Neural-network predictions for possibly hypothetical materials (not simulated directly):

Calculations on the AlSb/InGaAs (93.75% In) interface, (001) orientation, at the in-plane lattice constant of AlP<sub>0.1875</sub>Sb<sub>0.8125</sub> with ML-HSE06 with spin–orbit coupling (remark: this method failed a lab check) yield a barrier height for holes going from AlSb to In<sub>0.9375</sub>Ga<sub>0.0625</sub>As of 0.27 eV. Calculations on K/Ca site exchange in monoclinic potassium calcium tungsten oxide (K<sub>2</sub>Ca<sub>2</sub>WO<sub>6</sub>) [C2/m] (charge: 0) with ML-r2SCAN yield a formation energy of a close antisite pair of 1.37 eV. With ML-HSE06 with spin–orbit coupling, we obtain for Ge0.875Sn0.125/Si0.84375Ge0.15625 on Si0.75Ge0.25(110) (remark: this method failed a lab check) a barrier height for holes going from Ge<sub>0.875</sub>Sn<sub>0.125</sub> to Si<sub>0.84375</sub>Ge<sub>0.15625</sub> of 1.13 eV. Calculations on rhombohedral CaRb<sub>2</sub>P<sub>2</sub>O<sub>6</sub> [R-3m] with ML-HSE06 yield a predicted E<sub>gap</sub> of 6.53 eV. Calculations on amorphous S<sub>36</sub>Te<sub>30</sub>Ge<sub>28</sub>As<sub>6</sub> with ML-r2SCAN+rVV10 (remark: a learned potential made the glass) yield a Young's modulus of elasticity of 19.6 GPa. Calculations on triclinic strontium molybdenum oxide (Sr<sub>2</sub>Mo<sub>3</sub>O<sub>8</sub>) [P-1] with ML-r2SCAN+U+rVV10 yield a predicted E<sub>gap</sub> of 1.55 eV. With ML-r2SCAN, we obtain for Hf3Pt on amorphous HfSiO4 (remark: a learned potential made the glass; this method failed a lab check) a gate electrode EWF of 3.90 eV. With ML-r2SCAN+rVV10 with HSE06 band edges, we obtain for tetragonal Ba<sub>2</sub>ZrO<sub>4</sub>(001) with a cubic YNi<sub>2</sub>(100) overlayer, fit 2 (remark: this method failed a lab check) a barrier height Φ<sub>Bn</sub> of 0.40 eV. With ML-r2SCAN+rVV10, we obtain for amorphous Al<sub>2</sub>O<sub>3</sub>-HfO<sub>2</sub>-ZrO<sub>2</sub> (molar ratio 29.9:39:31.2) (remark: a learned potential made the glass) a per-atom formation energy of -3.50 eV atom⁻¹. Calculations on the (211) surface of HgPb3 [Pm-3m] with ML-r2SCAN yield a WF of 3.89 eV. Calculations on rhombohedral BaAlP<sub>2</sub>Rh<sub>6</sub> [R-3m] with ML-r2SCAN yield a B<sub>0</sub> of 149 GPa. With ML-HSE06, we obtain for amorphous Ge<sub>34</sub>Se<sub>21</sub>Ga<sub>18</sub>S<sub>18</sub>Si<sub>9</sub> (remark: a learned potential made the glass) a predicted E<sub>g</sub> excluding tail states of 1.91 eV. With ML-r2SCAN, we obtain for tetragonal magnesium cadmium nitride (Mg<sub>4</sub>Cd<sub>2</sub>N) [I4<sub>1</sub>/amd] a B<sub>0</sub> of 66 GPa. Calculations on the cubic NaF(100)/TiO<sub>2</sub>(112) [I4<sub>1</sub>/amd] heterojunction with ML-r2SCAN+rVV10 with HSE06 band edges yield a barrier height for holes going from NaF to TiO<sub>2</sub> of -0.92 eV. With ML-HSE06, we obtain for monoclinic InMnCr<sub>2</sub>O<sub>8</sub> [P2<sub>1</sub>/c] a predicted E<sub>gap</sub> of 2.09 eV. Calculations on a magnesium-on-oxygen substitution in tetragonal cesium calcium phosphate (CsCaPO<sub>4</sub>) [I-4] with ML-r2SCAN with HSE06 band edges (remark: further charges may be stable) yield a donor level (+1/0) above E<sub>v</sub> of 4.31 eV.